Estimates, from a fitted model

For each compound: ML-estimated hardness [HV]; ML-estimated characteristic Debye temperature [K]; ML-estimated thermal conductivity [W/(m K)]
Bi0.85Ge0.15 71, 114, 7.6
Zn3N 379, 321, 19.2
La2HoTaO7 778, 411, 1.10
Nb0.2Zr0.8N0.98 2011, 569, 38.2
Mg(SbS2)2 117, 223, 1.41
Tl5Ge3 94, 113, 11.6
V2P0.7As0.3C 850, 667, 26.2
BaFe3Mn4O12 1039, 507, 3.87